Estimates for ideal, clean interfaces

According to ML-predicted r2SCAN+rVV10, a B32 LiGa(111)/hexagonal WSe$_2$(0001) stack (remark: this method failed a lab check: work of separation) has a work of separation W$_{sep}$ of 0.46 J m⁻².
At the ML-predicted r2SCAN+rVV10 level, a tetragonal YSi$_2$(001)/tetragonal Hf$_3$Ge$_2$(111) stack shows a work of separation W$_{sep}$ of 2.97 J m⁻².
According to ML-predicted r2SCAN+rVV10, the YF$_3$(001) (β-YF3 structure)/La(001) interface (remark: this method failed a lab check: a work of adhesion's change between two substrates) has a work of separation W$_{sep}$ of 1.01 J m⁻².
According to ML-predicted r2SCAN+rVV10, I4/mcm Ir3Si(110) on Pmn21 TaIrTe4(001) has a work of separation W$_{sep}$ of 1.98 J m⁻².
At the ML-predicted r2SCAN+rVV10 level, an ε-Ni$_3$N(0001)/orthorhombic BiTi$_8$O$_7$(010) stack shows a work of separation W$_{sep}$ of 3.04 J m⁻².
According to ML-predicted r2SCAN+rVV10, a cubic ZrRh$_3$(111)/hexagonal Na$_3$Sb(10$\bar{1}$0) stack (remark: this method failed a lab check: work of separation) has a work of separation W$_{sep}$ of 1.23 J m⁻².
According to ML-predicted r2SCAN+rVV10, Pm-3m TbMg(100) on P4/nmm PrOBr(001) (remark: this method failed a lab check: work of separation) has a work of separation W$_{sep}$ of 0.74 J m⁻².
According to ML-predicted r2SCAN+rVV10, a body-centered cubic W(110)/AlB2-type YbSi$_2$(10$\bar{1}$1) stack has a work of separation W$_{sep}$ of 3.51 J m⁻².